Surrogate-model predictions

{"compound": "aluminium nitride (AlN)", "space_group": "P63mc", "system": "migration of the B interstitial, wurtzite, q=+1", "method": "ML-DFT (r2SCAN)", "migration barrier [eV]": 1.24}
{"compound": "tin(IV) oxide (SnO2)", "space_group": "P42/mnm", "system": "migration of the W interstitial, rutile, q=+1", "method": "surrogate hybrid DFT (HSE06)", "migration barrier [eV]": 1.42}